| crystal | space group | method | remark | result |
|---|---|---|---|---|
| Sc5BS4 | I4/m, no. 87 | ML-r²SCAN | - | incompressibility 103 GPa |
| β-AlIn0.25Ga0.75O3/β-Al1.5In0.25Ga0.25O3 on β-Ga2O3(001) | - | an ML model of a dielectric-dependent hybrid+SOC | this method failed a lab check | conduction band offset (β-Al1.5In0.25Ga0.25O3 relative to β-AlIn0.25Ga0.75O3) 0.33 eV |